ML-r²SCAN predicts that the (010) surface plane of Ru3S5Se (P2_12_12_1, No. 19) has a surface energy of 1.18 J/m². ML-r2SCAN+rVV10 gives the interface between Pt (111) and Al-terminated AlB2 (0001) (aluminium diboride type) (remark: this method failed a lab check) a work of separation of 4.55 J/m². ML-r²SCAN gives the (11-2) surface plane of CuMgS3Si (P2_1/c, No. 14) an ionization potential of 5.30 eV. ML-r2SCAN+U predicts that NdSbPbO5 (P-1) (remark: without LO-TO splitting) has a highest zone-center phonon frequency of 746 cm⁻¹. ML-RPBE predicts that the (101) surface plane of intermetallic GdIrMg (Pnma, No. 62) has an adsorption energy of H by RPBE of -0.58 eV. ML-r2SCAN with HSE06 band edges predicts that a Ni3Ge/GaP (110) Schottky junction (remark: this method failed a lab check) has an electron barrier of 1.20 eV. ML-r2SCAN+rVV10 predicts that the (211) surface plane of nitrogen (Fd-3m, No. 227) has an ionization potential of 8.42 eV. ML-r²SCAN predicts that Ti4Ni9Ir2Rh9 (P4/mmm) has an estimated band gap of 0.00 eV.